Within ML-r2SCAN, Be7Al2SiB2O15 in Fdd2, orthorhombic is found to have an estimated Eg of 6.68 eV.

Within ML-r2SCAN+U, MnInF5 in P21/c, monoclinic is found to have an estimated Eg of 2.56 eV.

Within ML-r2SCAN+rVV10, Rb2Li3Zr2BrF12 in I-42m is found to have an estimated Eg of 4.94 eV.

Within ML-r2SCAN, Ba2CoPt4Mn3 in P-4m2, tetragonal is found to have an estimated Eg of 0.00 eV.

Within ML-r2SCAN, ThNi3Si2 in I4/mmm is found to have an estimated Eg of 0.00 eV.

Pd5AuAl3 in P63/mcm was studied in ML-r2SCAN, where its estimated Eg equals 0.00 eV.

Mn2PtS6 in C2/m, monoclinic was studied in ML-r2SCAN+rVV10, where its estimated Eg equals 0.70 eV.

TlMnScTe3 in Cmcm, orthorhombic was studied in ML-r2SCAN+rVV10, where its estimated Eg equals 1.02 eV.

Hf2Mg5Ga5Ir12 in Cm, monoclinic was studied in ML-r2SCAN, where its estimated Eg equals 0.00 eV.

Hf3Sc9Ti2Nb3Zn8Ir3 in F-43m, cubic was studied in ML-r2SCAN, where its estimated Eg equals 0.00 eV.

Within ML-PBEsol, SmV2Sb in Pmma, orthorhombic (remark: 4f levels left out) is found to have an estimated Eg of 0.00 eV.

K5Cu3Hg5H30Rh2 in P21/c was studied in ML-r2SCAN+U, where its estimated Eg equals 2.36 eV.

Cs2PbBr4 in I4/mmm, tetragonal was studied in ML-r2SCAN+rVV10, where its estimated Eg equals 2.36 eV.

InVSe4 in P2/m, monoclinic was studied in ML-r2SCAN+rVV10, where its estimated Eg equals 0.00 eV.

Sr2LaGa3Rh8 in R-3m, rhombohedral was studied in ML-r2SCAN+rVV10, where its estimated Eg equals 0.00 eV.

Sr9YbAl12Fe2Sn6 in P-62m, hexagonal was studied in ML-r2SCAN, where its estimated Eg equals 0.00 eV.